ML-r²SCAN+U, with HSE06's ε∞ gives Sr2AsO4 [P21/c, #14] a static dielectric constant ε0 of 12.

ML-r²SCAN with HSE06's shift predicts that amorphous Si-Hf-Al-O (cation ratio Si:Hf:Al = 49:39:12) (remark: a learned potential made the glass; this method failed a lab check) has a predicted Tauc band gap of 6.1 eV.

ML-r²SCAN with HSE06 band edges predicts that N replacing Te in RbFeTe2 [C2/c, #15] (in the growth that favours it most) (remark: further charges may be stable) has an energy of defect formation with the Fermi level at the gap centre of 2.9 eV.

ML-r²SCAN predicts that the (101) surface of BiCdS2Br [C2/m] has an E_surf of 0.3 J m-2.

ML-r²SCAN predicts that Ti4Co5Ga [P4/mmm, #123] has an incompressibility of 165 GPa.

ML-r²SCAN+rVV10 with HSE06 band edges predicts that Rh(001) in contact with bixbyite-type Sc2O3(110) has an n-type barrier height of 2.6 eV.

ML-r²SCAN+rVV10 gives the (112) surface of Ba2BiSbS5 [Pnma] (from the bulk band edges) an E_vac − E_VBM of 5.1 eV.

ML-r²SCAN+rVV10 gives amorphous Sr/Ge-doped SiO2 (16 cation % Sr and 5 cation % Ge) (remark: a learned potential made the glass) a density (d) of 2.7 g/cm3.

ML-r²SCAN+rVV10 predicts that amorphous Zn67Ga23S10 oxide (remark: a learned potential made the glass) has a density (d) of 5.1 g/cm3.

ML-r²SCAN+rVV10 with HSE06 band edges gives P63/mmc Ta2GaC(0001) on P-1 Fe3Al2Si3(001) (remark: this method failed a lab check) an n-type barrier height of 0.8 eV.

ML-r²SCAN+rVV10 gives AgNbSiS4 [P-1] an incompressibility of 41 GPa.

ML-r²SCAN+rVV10 gives Sn2GeO4 [P4mm, #99] a shear modulus of 34 GPa.